Estimates from a network trained on simulations for materials that may not exist

## a-Fe36Co35Ni21Zr8
ML-r2SCAN results
remark: a learned potential made the glass
mass density ρm: 8.2 g cm⁻³

## non-crystalline TiO2-Al2O3 (molar ratio 78:22)
ML-r2SCAN+rVV10 results
remark: a learned potential made the glass
mass density ρm: 3.7 g cm⁻³

## amorphous Au59Al30Y11 oxide
ML-r2SCAN+rVV10 results
remark: a learned potential made the glass
mass density ρm: 7.2 g cm⁻³

## non-crystalline Ga2O3-In2O3-SiO2 (molar ratio 53.8:38.5:7.7)
ML-r2SCAN+rVV10 results
remark: a learned potential made the glass
mass density ρm: 5.8 g cm⁻³

## amorphous Te41Pb35Co16La8 oxide
ML-r2SCAN+rVV10 results
remark: a learned potential made the glass
mass density ρm: 6.6 g cm⁻³

## non-crystalline Te69Ge21Sb10
ML-r2SCAN+rVV10 results
remark: a learned potential made the glass
mass density ρm: 5.6 g cm⁻³

## amorphous Ga40Ir32Si28 oxide
ML-r2SCAN+rVV10 results
remark: a learned potential made the glass
mass density ρm: 5.2 g cm⁻³

## non-crystalline Zr0.53Hf0.47O0.8N0.8
ML-r2SCAN+rVV10 results
remark: a learned potential made the glass
mass density ρm: 7.7 g cm⁻³

## amorphous Ga77B12Ba11 oxide
ML-r2SCAN+rVV10 results
remark: a learned potential made the glass
mass density ρm: 4.9 g cm⁻³

## a-Al75B14Hf11
ML-r2SCAN results
remark: a learned potential made the glass
mass density ρm: 4.8 g cm⁻³

## a-Fe69P19Nb6Lu6
ML-r2SCAN results
remark: a learned potential made the glass
mass density ρm: 7.7 g cm⁻³

## non-crystalline Te85Si8Ge7
ML-r2SCAN+rVV10 results
remark: a learned potential made the glass
mass density ρm: 5.3 g cm⁻³